Approximate values from a learned model for real and hypothetical materials (not calculations)

Within ML-r2SCAN+rVV10, the (001) surface plane of BiGaCl4 [C2/c] is found to have a VBM depth below vacuum of 7.0 eV.
the W(100) (Im-3m)/Nb(111) (Im-3m) interface was studied in ML-r2SCAN+rVV10 (remark: this method failed a lab check), where its work of separation (WoS) equals 6.1 J/m2.
Within ML-hybrid DFT (HSE06), Eu3FeP3 [Pnma] is found to have an estimated bandgap of 0.0 eV.
Within ML-DFT (r2SCAN), Mn3Pd4Pt8Rh [Pmmm] is found to have a free-carrier plasma frequency of 4.6 eV.